Machine-learning estimates, not calculations

Cmcm ScSi(001) on P-3m1 SiTe2(10-10); ML-estimated r2SCAN+rVV10; work of separation W$_{sep}$ 1.52 J m⁻²
Cu(111) (Fm$\bar{3}$m)/MgB$_{2}$(10$\bar{1}$1) (P6/mmm); ML-estimated r2SCAN+rVV10; work of separation W$_{sep}$ 2.93 J m⁻²
TaN(10$\bar{1}$1) (P$\bar{6}$2m)/YScO$_{3}$(100) (Pnma); ML-estimated r2SCAN+rVV10 (remark: this method failed a lab check: work of separation); work of separation W$_{sep}$ 2.17 J m⁻²
Pd(110) (Fm$\bar{3}$m)/Pt(100) (Fm$\bar{3}$m); ML-estimated r2SCAN+rVV10; work of separation W$_{sep}$ 4.01 J m⁻²
TiN(100) (Fm$\bar{3}$m)/Ni$_{3}$Si(111) (Pm$\bar{3}$m); ML-estimated r2SCAN+rVV10; work of separation W$_{sep}$ 2.22 J m⁻²
Ga(001) (Cmce)/TaGe$_{2}$(0001) (P6$_{2}$22); ML-estimated r2SCAN+rVV10; work of separation W$_{sep}$ 2.05 J m⁻²
Tm(10$\bar{1}$0) (P6$_{3}$/mmc)/NaMgF$_{3}$(101) (Pnma); ML-estimated r2SCAN+rVV10 (remark: this method failed a lab check: work of separation); work of separation W$_{sep}$ 0.96 J m⁻²
V$_{6}$C$_{5}$(0001) (P3$_{1}$12)/Cs(111) (Im$\bar{3}$m); ML-estimated r2SCAN+rVV10; work of separation W$_{sep}$ 1 J m⁻²
Nb(110) (Im$\bar{3}$m)/Yb$_{3}$Si$_{5}$(10$\bar{1}$1) (P$\bar{6}$2m); ML-estimated r2SCAN+rVV10; work of separation W$_{sep}$ 3.1 J m⁻²
Cu(110) (Fm$\bar{3}$m)/Ta$_{2}$Ni(110) (I4/mcm); ML-estimated r2SCAN+rVV10; work of separation W$_{sep}$ 4.38 J m⁻²
CuSe$_{2}$(101) (Pnnm)/AuZn(100) (Pm$\bar{3}$m); ML-estimated r2SCAN+rVV10; work of separation W$_{sep}$ 1.68 J m⁻²
AgGaTe$_{2}$(110) (I$\bar{4}$2d)/AgAlTe$_{2}$(110) (I$\bar{4}$2d); ML-estimated r2SCAN+rVV10; work of separation W$_{sep}$ 0.83 J m⁻²
Sc$_{3}$InN(100) (Pm$\bar{3}$m)/TiTc(100) (Pm$\bar{3}$m); ML-estimated r2SCAN+rVV10; work of separation W$_{sep}$ 5.01 J m⁻²
P4/mmm CuAu(001) on I41md NbAs(001); ML-estimated r2SCAN+rVV10; work of separation W$_{sep}$ 3.75 J m⁻²
CoPt(100) (P4/mmm)/Fe(100) (Im$\bar{3}$m); ML-estimated r2SCAN+rVV10; work of separation W$_{sep}$ 3.7 J m⁻²
HfRu(100) (Pm$\bar{3}$m)/HoTl(110) (Pm$\bar{3}$m); ML-estimated r2SCAN+rVV10; work of separation W$_{sep}$ 3.53 J m⁻²
N-terminated Ti$_{3}$AlN(111)–Al(111) interface; ML-estimated r2SCAN+rVV10 (remark: this method has passed no lab check, and failed one on pairs that react); work of separation W$_{sep}$ 2.26 J m⁻²
CuInS$_{2}$(101) (I$\bar{4}$2d)/KF(100) (Fm$\bar{3}$m); ML-estimated r2SCAN+rVV10; work of separation W$_{sep}$ 0.24 J m⁻²
Ni(110) (Fm$\bar{3}$m)/Ba$_{4}$Sb$_{2}$O(001) (I4/mmm); ML-estimated r2SCAN+rVV10 (remark: this method failed a lab check: work of separation); work of separation W$_{sep}$ 1.77 J m⁻²
AlB$_{2}$(0001) (P6/mmm)/Rb$_{2}$PtS$_{2}$(001) (Immm); ML-estimated r2SCAN+rVV10 (remark: this method failed a lab check: work of separation); work of separation W$_{sep}$ 0.59 J m⁻²
LaNi$_{2}$(111) (Fd$\bar{3}$m)/CuPN$_{2}$(100) (I$\bar{4}$2d); ML-estimated r2SCAN+rVV10 (remark: this method failed a lab check: work of separation); work of separation W$_{sep}$ 4.04 J m⁻²
NbRh$_{3}$(100) (Pm$\bar{3}$m)/W$_{2}$B(001) (I4/mcm); ML-estimated r2SCAN+rVV10; work of separation W$_{sep}$ 6.49 J m⁻²
Mg(10$\bar{1}$0) (P6$_{3}$/mmc)/TaC(100) (Fm$\bar{3}$m); ML-estimated r2SCAN+rVV10; work of separation W$_{sep}$ 1.56 J m⁻²
Pd$_{2}$Si(0001) (P$\bar{6}$2m)/Zr$_{3}$AlN(001) (Cmcm); ML-estimated r2SCAN+rVV10; work of separation W$_{sep}$ 3.62 J m⁻²
PtSn$_{2}$(111) (Fm$\bar{3}$m)/BaWO$_{4}$(001) (I4$_{1}$/a); ML-estimated r2SCAN+rVV10 (remark: this method failed a lab check: work of separation); work of separation W$_{sep}$ 0.4 J m⁻²
WS$_{2}$(0001) (P6$_{3}$/mmc)/CaTiO$_{3}$(100) (Pnma); ML-estimated r2SCAN+rVV10; work of separation W$_{sep}$ 0.3 J m⁻²
SrMg$_{2}$As$_{2}$(0001) (P$\bar{3}$m1)/AgCl(110) (Fm$\bar{3}$m); ML-estimated r2SCAN+rVV10; work of separation W$_{sep}$ 1.25 J m⁻²
GeO$_{2}$(10$\bar{1}$0) (P3$_{1}$21)/Ba$_{5}$Nb$_{4}$O$_{15}$(0001) (P$\bar{3}$m1); ML-estimated r2SCAN+rVV10; work of separation W$_{sep}$ 0.99 J m⁻²
FeB(110) (Pnma)/Pd(110) (Fm$\bar{3}$m); ML-estimated r2SCAN+rVV10; work of separation W$_{sep}$ 3.85 J m⁻²
Ti(10$\bar{1}$0) (P6$_{3}$/mmc)/RuB$_{2}$(001) (Pmmn); ML-estimated r2SCAN+rVV10; work of separation W$_{sep}$ 6.5 J m⁻²
Nb(100) (Im$\bar{3}$m)/Li$_{2}$CeP$_{2}$(10$\bar{1}$1) (P$\bar{3}$m1); ML-estimated r2SCAN+rVV10 (remark: this method failed a lab check: work of separation); work of separation W$_{sep}$ 3.03 J m⁻²
Fm-3m ThN(100) on Im-3m Nb(100); ML-estimated r2SCAN+rVV10; work of separation W$_{sep}$ 2.86 J m⁻²